Values estimated by a neural network for real and hypothetical materials

According to ML-HSE, amorphous Sr<sub>25.3</sub>Si<sub>19.9</sub>O<sub>33.9</sub>N<sub>20.8</sub> (remark: a learned potential made the glass) has an estimated band gap (tail states included) of 3.3 eV.

According to ML-r²SCAN, the (120) surface of Sr3La3Pd5Rh5 (P2221) has a ΔE_S* (r2SCAN) of -3.0 eV.

According to ML-r2SCAN with HSE06's shift, amorphous B<sub>35.7</sub>Ca<sub>5.3</sub>O<sub>58.9</sub> (remark: a learned potential made the glass; this method failed a lab check) has an estimated Tauc gap of 7.4 eV.

According to ML-r2SCAN+rVV10, CoAl(110) on LaScO3(010) (orthorhombic perovskite structure) (remark: this method failed a lab check) has an interface separation energy of 1.4 J/m^2.

At the ML-r2SCAN on a learned potential's paths level, interstitial nickel diffusion in cubic InCuNiMg (F-43m) (path: the easiest) shows a migration barrier E<sub>m</sub> of 0.3 eV.

At the ML-HSE level, orthorhombic TiOI<sub>2</sub> (Pnna) shows an estimated electronic band gap of 1.5 eV.

At the ML-r2SCAN+rVV10 level, triclinic SrSb<sub>2</sub>F<sub>12</sub> (P-1) shows a CBM effective mass of 0.8 m₀.

According to ML-r2SCAN+U and HSE06, monoclinic CoMnRbCs<sub>2</sub>F<sub>9</sub> (C2/m) has a static relative permittivity of 7.

At the ML-DD-RSH-CAM with spin-orbit coupling level, orthorhombic In<sub>2</sub>MgO<sub>4</sub> (Pnma) shows an estimated electronic band gap of 4.5 eV.

At the ML-r²SCAN level, the (113) surface of NaAgAl2F8 (Amm2) shows a valence band maximum below the vacuum level of 6.7 eV.

According to ML-r²SCAN, a cubic SrS<sub>2</sub>O<sub>7</sub>(1 0 0) slab (Pa-3) has a valence band maximum below the vacuum level of 8.4 eV.

According to ML-r²SCAN, triclinic Nb<sub>6</sub>Mg<sub>5</sub> (P-1) has a ħω_p of 2.9 eV.

At the ML-r2SCAN+rVV10 with HSE06 band edges level, ZnF<sub>2</sub>(100) [P4<sub>2</sub>/mnm]/6H SiC(10-10) shows a VBM of ZnF<sub>2</sub> relative to SiC of -3.5 eV.

According to ML-r²SCAN, rhombohedral TiHf<sub>4</sub>CaS<sub>3</sub>O<sub>8</sub> (R-3) (remark: without LO-TO splitting) has an ω<sub>max</sub>(Γ) of 756 1/cm.

According to ML-r²SCAN, PtSn<sub>2</sub> deposited on GaAs(001) has an interface energy of 0.8 J/m^2.

According to ML-r2SCAN+rVV10, a tetragonal Al<sub>2</sub>NAs(1 1 0) slab (I-42d) (from the bulk band edges) has a valence band maximum below the vacuum level of 5.5 eV.

At the ML-r²SCAN level, SrAuInGa2 (I4mm) shows a ħω_p of 5.9 eV.

According to ML-r²SCAN, orthorhombic Ag<sub>6</sub>MgSc<sub>5</sub> (Immm) has a modulus of elasticity in shear of 31 GPa.

At the ML-r2SCAN+rVV10 with HSE06 band edges level, the NiSi(001) [Pnma]/MgO<sub>2</sub>H<sub>2</sub>(0001) [P-3m1] interface, fit 2 (remark: this method failed a lab check) shows an n-type barrier height of 3.3 eV.

According to ML-r2SCAN with HSE06 band edges, niobium replacing uranium (NbU) in orthorhombic Cs<sub>2</sub>UO<sub>9</sub>P<sub>2</sub> (Pmmn) (remark: further charges may be stable) has an acceptor level (0/-1) above E<sub>v</sub> of 1.8 eV.

According to ML-RPBE, the (0001) surface of S4N3 (R-3m) has a DFT (RPBE) adsorption energy for O* of 1.6 eV.

At the ML-r2SCAN+rVV10 level, 1L-MoS<sub>2</sub> contacted by VN(100) shows a rigid work of separation of 0.7 J/m^2.

At the ML-r²SCAN level, amorphous La<sub>23.6</sub>Si<sub>12.2</sub>B<sub>6.3</sub>O<sub>35.3</sub>N<sub>22.6</sub> (remark: a learned potential made the glass) shows an ε<sub>s</sub> of 19.

According to ML-r²SCAN, a monoclinic Mn<sub>6</sub>Hf<sub>15</sub>N<sub>19</sub>(0 0 1) slab (C2/m) has a workfunction of 3.3 eV.